Surrogate-model predictions

{"compound": "Fm-3m Au(110) on F-43m GaAs(110)", "method": "surrogate r2SCAN+rVV10", "remark": "this method failed a lab check: work of separation", "work of separation [J/m2]": 1.3}